# Neural-network predictions for known or invented materials

According to ML-HSE06 with spin–orbit coupling, the CdS0.5Se0.5/InAs interface grown on Al0.4375Ga0.5625Sb(001) (remark: this method failed a lab check) has a VBO (CdS0.5Se0.5 − InAs) of -0.93 eV.
At the ML-r²SCAN level, a Rb3SnS3(1 0 1) slab in P21/m, no. 11 shows a r²SCAN adsorption energy of O of 1.18 eV.